Estimates, from a fitted model

ML-estimated formation enthalpy [eV per atom]:
Br₄F₅ = -0.69
Pb₁₅HfO₁₇ = -1.4
ZrBr₄ (zirconium tetrabromide) [P2/c] = -1.6
Mg21Sn25 = -0.19
NiMgO₂ = -2.2
Sn₂CeO₆ = -2.5
AlCaSiS₄F = -1.9
Tl₅Ta₃S₁₂ = -0.73
Al₁₁Mg₂ = -0.02
Er₅Si₃ = -0.8
KCsTe = -1.2
Na(CuTe)2 [I4/mmm] = -0.41
ZnCo2Ag = 0.06
CdMg₂ = -0.08
Nb₅Ti₃ = -0.04
Rb2NaCeCl6 = -2.4
Mg2Pd = -0.51
Rb2MnO4 = -1.7
Sr₀.₁₂Ca₀.₈₈TiGeO₅ = -2.9
GaH₃ (gallane) = 0.17
Y₄Pt₃ [C2/m] = -1.1
Sm₂Tb = -0.04
Mg₀.₆Zn₀.₄O = -2.6
Cs3Na(WO4)2 = -2.3
Fe₂Ge = -0.08
InGdS₃ = -1.5
PdS₃ = -0.23
Sr3AsN = -1.1
S₃Br = -0.06
PdMg₂O₄ [Fd-3m] = -2.0
Bi₂₂V₃ = 0.00
FeSeO₃ = -1.2